ML estimates

orthorhombic ThTaC2 (Pnma), (103) facet
functional: ML-r2SCAN meta-GGA
surface energy: 2.11 J/m2

tetragonal K2TaSbO6 (P4/mmm), (101) facet
functional: ML-r2SCAN meta-GGA
surface energy: 1.01 J/m2

triclinic C32H28F2CuY4O2 (P-1)
functional: ML-r²SCAN+rVV10
electron band mass: 12.0 m0

cubic AgCr2Bi4 (Fd-3m), (310) facet
functional: ML-RPBE
RPBE adsorption energy of N: 0.78 eV

SrSn0.25Zr0.75O3–Ba0.5Ca0.5Zr0.25Hf0.75O3 heterointerface on PbHfO3(001)
functional: an ML model of a dielectric-dependent hybrid with spin–orbit coupling
remark: this method failed a lab check
valence band offset ΔE_v (positive if lower in Ba0.5Ca0.5Zr0.25Hf0.75O3): -0.05 eV

tetragonal AgGaSiTe4 (I-4)
functional: ML-r²SCAN+rVV10
electron band mass: 0.50 m0

ruthenium containing dissolved iron at 550 kelvin
functional: ML-r2SCAN meta-GGA
intergranular segregation free energy: -0.28 eV

amorphous Zn66In18Ga9Sn7 oxide
functional: ML-r²SCAN+rVV10
remark: a learned potential made the glass
density ρ: 5.95 g cm⁻³